Estimated by a model fitted to DFT

estimated HSE06 gives Hf occupying one Si site with the I-on-O substitution as its nearest neighbour in α-quartz SiO2 (P3221) a binding energy for all-neutral constituents of 0.81 eV.
ML-HSE06 predicts that Al on B's site next to Ga on N's site in BN (F-43m) has a binding energy (Fermi level at the valence band's top) of 0.68 eV.